Machine-learning estimates, not calculations

ML-r2SCAN+rVV10 run on P-6m2 MoP(0001) on P42/mnm CrO2(110) finished: work of separation = 3.4 J/m²
ML-r2SCAN+rVV10 run on P63/mmc Ta3AlC2(0001) on Cmcm ZrSi(111) finished: work of separation = 4.3 J/m²
ML-r2SCAN+rVV10 run on Ba3P4 (110) with a Ni3Se2 (10-11) overlayer (remark: this method failed a lab check: work of separation) finished: work of separation = 0.9 J/m²
ML-r2SCAN+rVV10 run on I-42d CuGaSe2(110) on I41/a SrAu2O4(110) finished: work of separation = 1.4 J/m²
ML-r2SCAN+rVV10 run on MgB7 (011) with a Ba2ZnN2 (110) overlayer finished: work of separation = 1.7 J/m²
ML-r2SCAN+rVV10 run on YCo5 (11-21) with a LuRh2 (111) overlayer finished: work of separation = 3.8 J/m²
ML-r2SCAN+rVV10 run on Cu2GeSe3 (010) with a Co2MnAl (110) overlayer (remark: this method failed a lab check: work of separation) finished: work of separation = 2.1 J/m²
ML-r2SCAN+rVV10 run on Bi2O2Se (101) with a WC (10-11) overlayer (remark: this method failed a lab check: work of separation) finished: work of separation = 2.1 J/m²
ML-r2SCAN+rVV10 run on Si (110) with a Nb3Te (100) overlayer (remark: this method failed a lab check: work of separation) finished: work of separation = 3.2 J/m²
ML-r2SCAN+rVV10 run on Pt (001) coating on CrB-structured VB (111) (remark: this method has passed no lab check, and failed one on pairs that react) finished: work of separation = 4.9 J/m²
ML-r2SCAN+rVV10 run on TaAs2 (10-1) with a FeNi (101) overlayer finished: work of separation = 2.6 J/m²
ML-r2SCAN+rVV10 run on trigonal Si3N4 (10-10) with an ErNiSb (110) overlayer finished: work of separation = 2.4 J/m²
ML-r2SCAN+rVV10 run on YCu5 (10-10) with a CuAl2 (110) overlayer finished: work of separation = 2.8 J/m²
ML-r2SCAN+rVV10 run on ScF3 (100) with a LaCuOS (001) overlayer finished: work of separation = 0.4 J/m²
ML-r2SCAN+rVV10 run on Ta (110) coating on Si-terminated A15-structured Mo3Si (110) (remark: this method has passed no lab check, and failed one on pairs that react) finished: work of separation = 4.3 J/m²
ML-r2SCAN+rVV10 run on ThN (100) with a Nb2AlC (0001) overlayer finished: work of separation = 2.8 J/m²
ML-r2SCAN+rVV10 run on Pb (100) with a MoP (10-10) overlayer finished: work of separation = 1.3 J/m²
ML-r2SCAN+rVV10 run on I4/mcm Mo5Ge3(100) on P63/m Nb3Se4(10-10) finished: work of separation = 1.7 J/m²
ML-r2SCAN+rVV10 run on PbS (110) with a trigonal SiO2 (01-11) overlayer finished: work of separation = 0.6 J/m²
ML-r2SCAN+rVV10 run on BeO (10-10) with a CoSn (10-10) overlayer (remark: this method failed a lab check: work of separation) finished: work of separation = 1.1 J/m²
ML-r2SCAN+rVV10 run on Tc (0001) with a Mo5Si3 (101) overlayer finished: work of separation = 5.1 J/m²
ML-r2SCAN+rVV10 run on BaZrO3 (100) with a LaGa2 (10-12) overlayer (remark: this method failed a lab check: work of separation) finished: work of separation = 1.8 J/m²
ML-r2SCAN+rVV10 run on Ca2Ga2O5 (010) with a Dy (10-10) overlayer (remark: this method failed a lab check: work of separation) finished: work of separation = 3 J/m²
ML-r2SCAN+rVV10 run on HfTe2 (0001) with a TiB2 (10-11) overlayer finished: work of separation = 0.7 J/m²